Neural-network predictions for known or invented materials (not first-principles results).

We ran ML-DD-RSH-CAM on a hydrogen interstitial defect in Nb1 O4 Sb1 (Pna2$_{1}$) (remark: further charges may be stable) and found that its acceptor ionization energy (0/−1) is 3.8 eV.
When La2RhCu2 (C2/m) is calculated with ML-DFT-r2SCAN, the formation energy from the elements is -0.4 eV atom⁻¹.
When Cu(110) (Fm$\bar{3}$m)/CdZnTe$_{2}$(100) (P$\bar{4}$m2) [zincblende (110)], lattice match 2 is calculated with ML-r2SCAN+rVV10 with HSE06 band edges (remark: this method failed a lab check), the barrier height Φ$_{Bn}$ is 0.7 eV.
We ran ML-DFT-r2SCAN on the Co1 Ir1 Sb6(1 2 0) surface (Pccm) and found that its γ$_{surf}$ is 1.0 J/m^2.